Values estimated by a neural network:

ML-HSE06 + SOC predicts that the CdS$_{0.4375}$Se$_{0.5625}$/In$_{0.875}$Al$_{0.125}$As interface, strained to InAs (001) (remark: this method failed a lab check) has an E$_{c}$(In$_{0.875}$Al$_{0.125}$As) - E$_{c}$(CdS$_{0.4375}$Se$_{0.5625}$) of -0.15 eV. ML-HSE06 + SOC predicts that the Ge$_{0.875}$Sn$_{0.125}$/Hg$_{0.5}$Zn$_{0.5}$S interface, strained to Ge$_{0.9}$Sn$_{0.1}$ (110) (remark: this method failed a lab check) has an E$_{c}$(Hg$_{0.5}$Zn$_{0.5}$S) - E$_{c}$(Ge$_{0.875}$Sn$_{0.125}$) of -0.42 eV. ML-HSE06 + SOC predicts that the Si$_{0.96875}$Sn$_{0.03125}$/GaAs$_{0.75}$P$_{0.125}$Sb$_{0.125}$ interface, strained to Si$_{0.75}$Ge$_{0.25}$ (001) (remark: this method failed a lab check) has an E$_{c}$(GaAs$_{0.75}$P$_{0.125}$Sb$_{0.125}$) - E$_{c}$(Si$_{0.96875}$Sn$_{0.03125}$) of 0.46 eV. ML-HSE06 + SOC predicts that the gallium arsenide/In$_{0.4375}$Al$_{0.4375}$Ga$_{0.125}$As interface, strained to AlP$_{0.5625}$Sb$_{0.4375}$ (001) (remark: this method failed a lab check) has an E$_{c}$(In$_{0.4375}$Al$_{0.4375}$Ga$_{0.125}$As) - E$_{c}$(GaAs) of 0.13 eV. ML-HSE06 + SOC gives the gallium arsenide/In$_{0.1875}$Al$_{0.25}$Ga$_{0.5625}$As interface, strained to In$_{0.0625}$Ga$_{0.9375}$As (001) (remark: this method failed a lab check) an E$_{c}$(In$_{0.1875}$Al$_{0.25}$Ga$_{0.5625}$As) - E$_{c}$(GaAs) of 0.07 eV. ML-HSE06 + SOC gives the In$_{0.0625}$Ga$_{0.9375}$N/In$_{0.375}$Al$_{0.625}$N interface, strained to AlN (0001) (remark: this method failed a lab check) an E$_{c}$(In$_{0.375}$Al$_{0.625}$N) - E$_{c}$(In$_{0.0625}$Ga$_{0.9375}$N) of -0.30 eV. ML-HSE06 + SOC predicts that the cadmium selenide/In$_{0.5625}$Al$_{0.4375}$As$_{0.875}$Sb$_{0.125}$ interface, strained to GaSb (110) (remark: this method failed a lab check) has an E$_{c}$(In$_{0.5625}$Al$_{0.4375}$As$_{0.875}$Sb$_{0.125}$) - E$_{c}$(CdSe) of 0.17 eV. ML-HSE06 + SOC predicts that the Al$_{0.5625}$Ga$_{0.4375}$As/Zn$_{0.4375}$Mg$_{0.5625}$S$_{0.6875}$Te$_{0.3125}$ interface, strained to ZnSe$_{0.9375}$Te$_{0.0625}$ (110) (remark: this method failed a lab check) has an E$_{c}$(Zn$_{0.4375}$Mg$_{0.5625}$S$_{0.6875}$Te$_{0.3125}$) - E$_{c}$(Al$_{0.5625}$Ga$_{0.4375}$As) of -0.12 eV. ML-HSE06 + SOC gives the InAs$_{0.8125}$P$_{0.1875}$/Al$_{0.125}$Ga$_{0.875}$P interface, strained to GaP$_{0.375}$Sb$_{0.625}$ (001) (remark: this method failed a lab check) an E$_{c}$(Al$_{0.125}$Ga$_{0.875}$P) - E$_{c}$(InAs$_{0.8125}$P$_{0.1875}$) of 0.42 eV. ML-HSE06 + SOC gives the In$_{0.25}$Al$_{0.75}$P/Cd$_{0.8125}$Mg$_{0.1875}$S interface, strained to InP (001) (remark: this method failed a lab check) an E$_{c}$(Cd$_{0.8125}$Mg$_{0.1875}$S) - E$_{c}$(In$_{0.25}$Al$_{0.75}$P) of -0.32 eV. ML-HSE06 + SOC predicts that Cd0.625Mg0.375Se/Al0.5625Ga0.4375As0.375Sb0.625 on InP(001) (remark: this method failed a lab check) has an E$_{c}$(Al$_{0.5625}$Ga$_{0.4375}$As$_{0.375}$Sb$_{0.625}$) - E$_{c}$(Cd$_{0.625}$Mg$_{0.375}$Se) of 0.86 eV. ML-HSE06 + SOC predicts that In0.3125Ga0.6875As/In0.5Al0.3125Ga0.1875P on InP(001) (remark: this method failed a lab check) has an E$_{c}$(In$_{0.5}$Al$_{0.3125}$Ga$_{0.1875}$P) - E$_{c}$(In$_{0.3125}$Ga$_{0.6875}$As) of 0.68 eV.